ML estimates for materials that may not exist (not simulated directly)

Compound & Symmetry & System & Method & Remark & Result \\
\hline
rhombohedral Sb$_2$Te$_2$S & No. 166 & F replacing S (F$_\text{S}$), defect formation energy minimized over growth conditions & ML-r2SCAN+rVV10 with HSE06 band edges & further charges may be stable & formation energy (E$_F$ = E$_g$/2) 0.80 eV \\
double perovskite Sr$_2$YTaO$_6$ & - & La replacing Sr (La$_\text{Sr}$), defect formation energy minimized over growth conditions & ML-r2SCAN with HSE06 band edges & further charges may be stable & formation energy (E$_F$ = E$_g$/2) -1.49 eV \\
CaSiAs2 & P41212 & Mn on Si's site & an ML model of the study of a defect (r2SCAN, against HSE06's band edges) & further charges may be stable & defect formation energy for a midgap Fermi level, minimized over the allowed atomic chemical potentials 0.93 eV \\
cubic ordered Mg$_{0.75}$Zn$_{0.25}$Se & No. 215 & Fe replacing Mg (Fe$_\text{Mg}$), defect formation energy minimized over growth conditions & ML-r2SCAN+rVV10 with HSE06 band edges & further charges may be stable & formation energy (E$_F$ = E$_g$/2) 0.32 eV \\
orthorhombic Cs$_2$SnBi$_2$ & No. 72 & Bi vacancy defect (v$_\text{Bi}$), defect formation energy minimized over growth conditions & ML-r2SCAN+rVV10 with HSE06 band edges & further charges may be stable & formation energy (E$_F$ = E$_g$/2) 1.05 eV \\
monoclinic Al$_7$YN$_8$ & No. 8 & N-on-Al antisite (N$_\text{Al}$), defect formation energy minimized over growth conditions & ML-r2SCAN with HSE06 band edges & further charges may be stable & formation energy (E$_F$ = E$_g$/2) 7.31 eV \\
tetragonal ordered Mg$_{0.5}$Hg$_{0.5}$Se & No. 115 & In replacing Mg (In$_\text{Mg}$), defect formation energy minimized over growth conditions & ML-r2SCAN+rVV10 with HSE06 band edges & further charges may be stable & formation energy (E$_F$ = E$_g$/2) -0.42 eV \\
MgZnTe2O7 & Ama2 & Zn vacancy, in the growth that favours it most & ML-r2SCAN with HSE06 band edges & further charges may be stable & formation energy (E$_F$ = E$_g$/2) 3.32 eV \\
Na2Cu4S3 & P-1 & S vacancy, in the growth that favours it most & ML-r2SCAN with HSE06 band edges & further charges may be stable & formation energy (E$_F$ = E$_g$/2) 1.84 eV \\
low-pressure Mg$_3$BN$_3$ & - & Si replacing B (Si$_\text{B}$), defect formation energy minimized over growth conditions & ML-r2SCAN with HSE06 band edges & further charges may be stable & formation energy (E$_F$ = E$_g$/2) 3.35 eV \\
triclinic Rb$_3$GePSe$_7$ & No. 2 & As replacing Se (As$_\text{Se}$), defect formation energy minimized over growth conditions & ML-r2SCAN+rVV10 with HSE06 band edges & further charges may be stable & formation energy (E$_F$ = E$_g$/2) 1.08 eV \\
rhombohedral CdInAsS & No. 160 & C replacing S (C$_\text{S}$), defect formation energy minimized over growth conditions & ML-r2SCAN+rVV10 with HSE06 band edges & further charges may be stable & formation energy (E$_F$ = E$_g$/2) 3.73 eV \\
orthorhombic ordered Si$_{0.5}$Sn$_{0.5}$O$_2$ & No. 65 & Si-on-Sn antisite (Si$_\text{Sn}$), defect formation energy minimized over growth conditions & ML-r2SCAN with HSE06 band edges & further charges may be stable & formation energy (E$_F$ = E$_g$/2) 0.67 eV \\
triclinic C$_{12}$H$_{18}$O$_7$ & No. 2 & O vacancy defect (v$_\text{O}$), defect formation energy minimized over growth conditions & ML-r2SCAN with HSE06 band edges & further charges may be stable & formation energy (E$_F$ = E$_g$/2) 0.86 eV \\
monoclinic Mg$_3$Al$_{14}$O$_{24}$ & No. 8 & Cl replacing O (Cl$_\text{O}$), defect formation energy minimized over growth conditions & ML-r2SCAN with HSE06 band edges & further charges may be stable & formation energy (E$_F$ = E$_g$/2) 0.88 eV \\
double perovskite Sr$_2$YSbO$_6$ & - & Zr replacing Y (Zr$_\text{Y}$), defect formation energy minimized over growth conditions & ML-r2SCAN with HSE06 band edges & further charges may be stable & formation energy (E$_F$ = E$_g$/2) -0.34 eV \\
monoclinic NaCdSbS$_3$ & No. 15 & Na vacancy defect (v$_\text{Na}$), defect formation energy minimized over growth conditions & ML-r2SCAN+rVV10 with HSE06 band edges & further charges may be stable & formation energy (E$_F$ = E$_g$/2) 0.41 eV \\
monoclinic Li$_2$Ca$_3$Zn$_2$P$_4$ & No. 12 & Ge replacing P (Ge$_\text{P}$), defect formation energy minimized over growth conditions & ML-r2SCAN with HSE06 band edges & further charges may be stable & formation energy (E$_F$ = E$_g$/2) 0.53 eV \\
monoclinic ordered Sn$_{0.5}$Ge$_{0.5}$Se$_{0.5}$S$_{0.5}$ & No. 11 & S vacancy defect (v$_\text{S}$), defect formation energy minimized over growth conditions & ML-r2SCAN+rVV10 with HSE06 band edges & further charges may be stable & formation energy (E$_F$ = E$_g$/2) 1.66 eV \\
orthorhombic Na$_2$PtSe$_2$ & No. 36 & F replacing Se (F$_\text{Se}$), defect formation energy minimized over growth conditions & ML-r2SCAN with HSE06 band edges & further charges may be stable & formation energy (E$_F$ = E$_g$/2) 2.37 eV \\
hexagonal La$_3$CuGeSe$_7$ & No. 173 & Mg replacing La (Mg$_\text{La}$), defect formation energy minimized over growth conditions & ML-r2SCAN+rVV10 with HSE06 band edges & further charges may be stable & formation energy (E$_F$ = E$_g$/2) 0.85 eV \\
K2Ca5Nb2As4O21 & P-4m2 & La on K's site, in the growth that favours it most & ML-r2SCAN with HSE06 band edges & further charges may be stable & formation energy (E$_F$ = E$_g$/2) -0.13 eV \\
orthorhombic Ca$_2$Sn & - & S interstitial (S$_\text{i}$), defect formation energy minimized over growth conditions & ML-r2SCAN with HSE06 band edges & further charges may be stable & formation energy (E$_F$ = E$_g$/2) 1.60 eV \\
triclinic Rb$_2$S$_9$ & No. 2 & F replacing S (F$_\text{S}$), defect formation energy minimized over growth conditions & ML-r2SCAN+rVV10 with HSE06 band edges & further charges may be stable & formation energy (E$_F$ = E$_g$/2) 0.71 eV \\